Estimates, from a fitted model

# ML-estimated band gap [eV]; ML-estimated average volume per atom [Å³]
CaLa$_{2}$Hf$_{3}$O$_{10}$ | 5.28, 13.76
K$_{3}$Ta$_{3}$C$_{2}$O$_{13}$ | 4.16, 13.75
trigonal TiSe$_{1.2}$S$_{0.8}$ (P$\bar{3}$m1) | 0.30, 20.8
In$_{8}$S$_{4.34}$Te$_{10.66}$ | 1.21, 30.7
orthorhombic KCrIr$_{2}$O$_{6}$ (Pbca) | 0.56, 12.30
In$_{0.75}$Ga$_{0.25}$Sb | 0.25, 32.6
Mn2SSe | 2.92, 22.1
MnIr$_{2}$Se$_{4}$ | 0.78, 20.1
Cs$_{3}$Bi$_{0.3}$Sb$_{1.7}$Br$_{9}$ | 2.45, 38.1
KErHg$_{2}$Br$_{2}$O$_{3}$ | 3.04, 21.9
Ga$_{32}$Ir$_{6}$Se$_{21}$ | 1.43, 20.8
I4/mmm Sr2CoK2(SeO)2 | 1.97, 22.6
Lu$_{2}$Te$_{4}$SO$_{14}$ | 4.20, 14.44
Sr$_{3}$Sm$_{3}$Tl$_{3}$As$_{2}$S$_{14}$ | 2.19, 25.0
TlFeCl$_{4}$ | 2.38, 27.5
CaTlFeO$_{4}$ | 1.94, 12.46
KDySe$_{2}$ | 3.09, 28.7
SrY2NiO5 | 2.47, 13.00
C2/c SbH4NBr6 | 2.59, 22.7
AlCuSe$_{1.5}$O$_{0.5}$ | 2.41, 18.55
K$_{3}$FeAg$_{9}$Se$_{7}$ | 1.05, 24.0
NaSr$_{2}$P$_{5}$O$_{15}$ | 7.78, 13.19
tetragonal AgAlSe$_{0.4}$S$_{1.6}$ (I$\bar{4}$2d) | 3.08, 21.4
hexagonal EuAl$_{2}$As$_{2}$ (P6$_{3}$/mmc) | 0.71, 23.9
Zn0.79Hg0.21Se | 1.54, 23.8
ordered Ba$_{0.2}$Ca$_{0.8}$O | 5.66, 15.35
orthorhombic Hg$_{2}$Ga$_{2}$S$_{5}$ (Pbca) | 2.49, 22.7
K$_{3}$YCl$_{6}$ | 6.50, 30.9
CeYb$_{3}$S$_{6}$ | 1.44, 22.9
Cu$_{1.61}$Li$_{0.39}$ZnSnSe$_{4}$ | 1.11, 23.1
Cs2Zn2.88Hg0.12S4 | 3.68, 26.0
Fm-3m Rb2PtBr6 | 1.81, 31.5